## Sc4GeSbSe2 (P2/m), neutral Se monovacancy, Se-rich
ML-r2SCAN+rVV10 results
ΔE_f: 4.7 eV

## Ba2PuSbO6 (I4/m), neutral O monovacancy, O-rich
ML-DFT-r2SCAN results
ΔE_f: 4.4 eV

## calcium manganese ruthenium oxide (Ca2MnRuO6) (I41/amd), neutral O monovacancy, O-rich
ML-DFT-r2SCAN results
ΔE_f: 3.2 eV

## intermetallic Fe2Ga5 (P4/mbm), neutral Fe monovacancy, Fe-rich
ML-DFT-r2SCAN results
ΔE_f: 0.6 eV

## magnesium iron oxide (MgFeO2) (Pmc21), neutral O monovacancy, O-rich
ML-DFT-r2SCAN results
ΔE_f: 5.4 eV

## Mn2CoAgSn2IrPd (P3), neutral Co monovacancy, Co-rich
ML-DFT-r2SCAN results
ΔE_f: 0.1 eV

## strontium indium arsenide (SrIn4As6) (P1), neutral As monovacancy, As-rich
ML-DFT-r2SCAN results
ΔE_f: 1.2 eV

## magnesium cobalt titanium carbide (Mg8CoTi31C40) (P4/m), neutral C monovacancy, C-rich
ML-DFT-r2SCAN results
ΔE_f: -0.3 eV

## intermetallic Sr3Ag4Al4 (Immm), neutral Sr monovacancy, Sr-rich
ML-DFT-r2SCAN results
ΔE_f: 2.6 eV

## Sn2GeRuS4 (P1), neutral Ru monovacancy, Ru-rich
ML-DFT-r2SCAN results
ΔE_f: 2.7 eV

## AgAl3Te2S3 (P1), neutral Ag monovacancy, Ag-rich
ML-r2SCAN+rVV10 results
ΔE_f: 1.2 eV

## InIr2 (Immm), neutral In vacancy, In-rich
ML-DFT-r2SCAN results
ΔE_f: 2.0 eV

## LaCuOTe (P4/nmm), neutral Te monovacancy, Te-rich
ML-DFT-r2SCAN results
ΔE_f: 2.4 eV

## indium zirconium nitride (InZr2N2) (R3m), neutral In monovacancy, In-rich
ML-DFT-r2SCAN results
ΔE_f: 1.3 eV

## zirconium lead sulfide (Zr3Pb2S11) (P21/m), neutral S monovacancy, S-rich
ML-HSE06+D3 results
ΔE_f: 0.2 eV

## Np(IO3)4 (P42/n), neutral O monovacancy, O-rich
ML-DFT-r2SCAN results
ΔE_f: 1.5 eV

## Ca4Ta2O9 (P-3c1), neutral Ta vacancy, Ta-rich
ML-DFT-r2SCAN results
ΔE_f: 15.8 eV

## lanthanum tungsten oxide (La2W3O12) (C2/c), neutral O monovacancy, O-rich
ML-DFT-HSE06 results
ΔE_f: 4.9 eV

## intermetallic ScTi3Mn8 (R3m), neutral Sc monovacancy, Sc-rich
ML-DFT-r2SCAN results
ΔE_f: 3.6 eV

## Hg2ZnTe2S (Cmc21), neutral Hg monovacancy, Hg-rich
ML-r2SCAN+rVV10 results
ΔE_f: 1.3 eV

## Sr5Sb2Te2 (Cmcm), neutral Te vacancy, Te-rich
ML-r2SCAN+rVV10 results
ΔE_f: 4.5 eV

## C10H12N2O2 (P21), neutral O monovacancy, O-rich
ML-DFT-r2SCAN results
ΔE_f: 2.9 eV

## Sc3Ag2Zn2 (I4mm), neutral Zn vacancy, Zn-rich
ML-DFT-r2SCAN results
ΔE_f: 1.4 eV

## neodymium chromium selenide (Nd3Cr2Se4) (R-3m), neutral Se monovacancy, Se-rich
ML-DFT-r2SCAN results
ΔE_f: 4.1 eV